ML-r2SCAN+U gives Li4 Ni1 O6 Pd1 (#5) an estimated fundamental gap including spin–orbit effects of 1.45 eV.
ML-r2SCAN+rVV10 predicts that Ac1 Bi2 (#2) has an estimated fundamental gap including spin–orbit effects of 0.00 eV.
ML-r2SCAN+rVV10 gives Cu1 In2 Se4 (#12) an estimated fundamental gap including spin–orbit effects of 0.02 eV.
ML-DFT-HSE06 predicts that Sn2OSe (R-3) has an estimated fundamental gap including spin–orbit effects of 1.25 eV.
ML-r2SCAN+rVV10 gives Au1 Ca2 Ga3 Sb6 Si4 (#143) an estimated fundamental gap including spin–orbit effects of 0.10 eV.
ML-DFT-r2SCAN gives TiRhAu5 (P4/mmm) an estimated fundamental gap including spin–orbit effects of 0.00 eV.
ML-DFT-HSE06 gives C2 O6 Pb1 Tl2 (#166) an estimated fundamental gap including spin–orbit effects of 3.71 eV.
ML-DFT-r2SCAN gives Ga1 Mn5 Ru6 (#10) an estimated fundamental gap including spin–orbit effects of 0.00 eV.
ML-DFT-HSE06 gives B5 Ga2 Ir1 O12 (#146) an estimated fundamental gap including spin–orbit effects of 4.57 eV.
ML-DFT-r2SCAN predicts that Ca2Hf4Pt9Rh9 (P4/mmm) has an estimated fundamental gap including spin–orbit effects of 0.00 eV.
ML-DFT-r2SCAN predicts that Ca4 Ga6 Mg1 Pb6 (#12) has an estimated fundamental gap including spin–orbit effects of 0.00 eV.
ML-DFT-r2SCAN gives Sc4Ti5MoWN9 (P63/mmc) an estimated fundamental gap including spin–orbit effects of 0.00 eV.
ML-DFT-r2SCAN gives Au3 Ce2 Ga4 Pd1 (#115) an estimated fundamental gap including spin–orbit effects of 0.00 eV.
ML-r2SCAN+rVV10 predicts that As18 Ba15 Si4 Sn2 (#1) has an estimated fundamental gap including spin–orbit effects of 1.03 eV.
ML-GW (G₀W₀@r2SCAN) gives Ca1 Se2 Zn1 (#31) an estimated fundamental gap including spin–orbit effects of 3.13 eV.
ML-DFT-HSE06 predicts that B9H9AsO5Se (P-1) has an estimated fundamental gap including spin–orbit effects of 3.81 eV.
ML-DFT-HSE06 gives Cl1 Cu1 O3 (#167) an estimated fundamental gap including spin–orbit effects of 1.72 eV.
ML-DFT-r2SCAN predicts that Cu1 La1 Pt2 Si2 (#164) has an estimated fundamental gap including spin–orbit effects of 0.00 eV.
ML-DFT-HSE06 predicts that Cs2 Mo1 O2 S2 (#15) has an estimated fundamental gap including spin–orbit effects of 3.11 eV.
ML-r2SCAN+rVV10 gives Cl6 Os1 Sr1 (#166) an estimated fundamental gap including spin–orbit effects of 0.37 eV.
ML-DFT-HSE06 gives B2 Cl8 Cs1 K1 (#148) an estimated fundamental gap including spin–orbit effects of 7.31 eV.
ML-DFT-HSE06 predicts that SrCoO(AsO4) (P21/c) has an estimated fundamental gap including spin–orbit effects of 2.99 eV.
ML-DFT-r2SCAN predicts that Ag6Ce2UN6 (P-31m) has an estimated fundamental gap including spin–orbit effects of 0.08 eV.
ML-DFT-r2SCAN predicts that Bi1 Hf2 Na1 O6 (#146) has an estimated fundamental gap including spin–orbit effects of 3.32 eV.